Estimates for ideal, clean interfaces

compound & method & remark & work of separation [J m-2] \\
\hline
Fm-3m Ca(110) on Fm-3m CaO(100) & surrogate r2SCAN+rVV10 & this method failed a lab check: work of separation & 0.58 \\
hexagonal LaGa2(10-11) with a TaN(10-10) [P-62m] overlayer & surrogate r2SCAN+rVV10 & - & 2.75 \\
Pm-3m Ni3Si(110) on P213 RhSi(110) & surrogate r2SCAN+rVV10 & - & 4.55 \\
orthorhombic MoGe2(001) with a face-centered cubic Rh(111) overlayer & surrogate r2SCAN+rVV10 & - & 4.31 \\
Mn5Si3-type Ti5Si3(10-10) with a tetragonal V8N(110) overlayer & surrogate r2SCAN+rVV10 & - & 4.46 \\
CrSi2-type TaGe2(10-11) with a rhombohedral Bi3Se4(0001) overlayer & surrogate r2SCAN+rVV10 & - & 1.07 \\
tetragonal CuInSe2(110) with a tetragonal TiAl(001) overlayer & surrogate r2SCAN+rVV10 & this method failed a lab check: work of separation & 2.95 \\
monoclinic TaAs2(10-1) with a hexagonal LaCu2(10-11) overlayer & surrogate r2SCAN+rVV10 & - & 2.13 \\
orthorhombic Nb3B4(001) with a tetragonal WSi2(001) overlayer & surrogate r2SCAN+rVV10 & - & 5.01 \\
monoclinic Pd5B2(100) with a CsCl-type HoMg(110) overlayer & surrogate r2SCAN+rVV10 & - & 3.5 \\
body-centered cubic K(110) with a hexagonal WC(11-20) overlayer & surrogate r2SCAN+rVV10 & - & 1.3 \\
hexagonal ZrB2(10-11) with a tetragonal Sn(101) overlayer & surrogate r2SCAN+rVV10 & - & 2.07 \\
hexagonal Sm(0001) with a B2 PrCd(111) overlayer & surrogate r2SCAN+rVV10 & - & 1.94 \\
tetragonal Ta2Ni(110) with a TiSi2(010) [Fddd] overlayer & surrogate r2SCAN+rVV10 & - & 5.29 \\
monoclinic As2Se3(010) with an orthorhombic LaYO3(001) overlayer & surrogate r2SCAN+rVV10 & - & 0.63 \\
orthorhombic NiSi(011) with a rhombohedral LiPb(10-11) overlayer & surrogate r2SCAN+rVV10 & - & 1.85 \\
tetragonal Mo5Ge3(101) with a tetragonal Hf3Si2(110) overlayer & surrogate r2SCAN+rVV10 & - & 4.54 \\
β-Mn-type Mo3Al2C(110) with a L12 ScRh3(110) overlayer & surrogate r2SCAN+rVV10 & - & 4.99 \\
Sn(100) coating on HfSiO4(100) & surrogate r2SCAN+rVV10 & this method failed a lab check: a work of adhesion's change between two substrates & 0.53 \\
ζ-Fe2N-type V2C(110) with an A15 W(110) overlayer & surrogate r2SCAN+rVV10 & - & 6.4 \\
Fd-3m Si(111) on P6322 BaAl2O4(0001) & surrogate r2SCAN+rVV10 & - & 1.71 \\
pyrite-type PtAs2(100) with a cubic ZrO2(111) overlayer & surrogate r2SCAN+rVV10 & - & 0.55 \\
body-centered cubic Li(100) with a tetragonal Mn2Au(103) overlayer & surrogate r2SCAN+rVV10 & - & 1.84 \\
P312 SrGeTeO6(0001) on R-3c Ga2O3(0001) & surrogate r2SCAN+rVV10 & - & 1.08 \\